Approximate values from a learned model (not simulated directly).

Calculations on the (0001) trigonal magnesium ditelluride surface in P-3m1 with ML-DFT-r2SCAN yield a surface energy γ of 0.10 J m⁻².

Calculations on Co$_2$Al$_9$(101) grown on Ta$_2$O$_5$(100) with ML-r2SCAN+rVV10 (remark: this method failed a lab check) yield an interface separation energy of 1.49 J m⁻².

Calculations on cubic Nd$_3$Sb$_5$O$_{12}$ in I-43m with ML-DFT-r2SCAN (remark: 4f levels left out) yield an estimated band gap of 3.57 eV.

With ML-r2SCAN with HSE06's shift, we obtain for amorphous hafnium titanium tantalum boron oxide (Ti/(Hf+Ti+Ta+B) = 0.25, Ta/(Hf+Ti+Ta+B) = 0.15, B/(Hf+Ti+Ta+B) = 0.12) (remark: a learned potential made the glass; this method failed a lab check) an estimated Tauc gap of 4.35 eV.